Estimated by a model fitted to DFT

{"compound": "tetragonal SrTiO3", "system": "Al substituting for Ti and In on the Ti sublattice on neighbouring sites", "method": "estimated HSE06", "complex binding energy, Al_Ti(-1) + In_Ti(-1) → Al_Ti–In_Ti(-2) [eV]": -0.13}
{"compound": "wurtzite ZnO", "system": "Y occupying one Zn site directly beside one F atom in an interstitial position", "method": "surrogate HSE06", "complex binding energy, Y_Zn(+1) + F_i(-1) → Y_Zn–F_i(0) [eV]": 1.04}
{"compound": "4H-SiC", "space_group": "P63mc", "system": "substitutional lutetium on the carbon sublattice next to sulfur substituting for carbon", "method": "ML-HSE06", "remark": "shallow levels aren't counted", "thermodynamic +1/0 level above the valence band [eV]": 2.91}
{"compound": "β-Ga2O3", "system": "Sc on Ga's site next to interstitial C", "method": "ML-estimated HSE06", "remark": "shallow levels aren't counted", "transition level above valence band (+2/+1) [eV]": 2.31}